crystal	symmetry	functional	cohesive energy of the solid [eV/atom]
Rh16Pt3ReCo12Al	I4/mmm, tetragonal	ML-r2SCAN	5.30
Ra2CrTaS6	I41/a	ML-r2SCAN	4.86
In4Si7Ge2Se2S2	P-1, triclinic	ML-r2SCAN	3.85
Y4Te7	P-42m, tetragonal	ML-r2SCAN+rVV10	4.69
CaZrN2	P63/mmc	ML-r2SCAN	6.09
Nb2Ti12Mg6Ge3N10	C2/c, monoclinic	ML-r2SCAN	5.52
CuGa4In2Ta2Th	P4/m, tetragonal	ML-r2SCAN	4.48
Ag5Nb8O24	P-31m	ML-r2SCAN	5.83
NbSbO4	Pna2_1, orthorhombic	ML-r2SCAN+rVV10	5.85
H4BaHg3F12	Im-3m, cubic	ML-r2SCAN	3.12
Ra2LaAlS5	Cmc21	ML-r2SCAN+rVV10	5.16
TbLaSe3	P-1, triclinic	ML-r2SCAN+rVV10	5.62